ML estimates (not calculations)

| formula | functional | remark | work of separation [J/m²] |
|---|---|---|---|
| R-3m BaSiF6(10-10) on Pm-3n V3Si(100) | ML-r²SCAN+rVV10 | this method failed a lab check | 0.8 |